Al1 Pt1 Sr2 in R3m, (0001) face by ML-RPBE => adsorption energy of OH by RPBE -1.93 eV
Ac2 O3 in Pnma, (100) face by an ML model of the study of adsorption in HSE06 (starting from r2SCAN's structures) => adsorption energy of S by HSE06 0.10 eV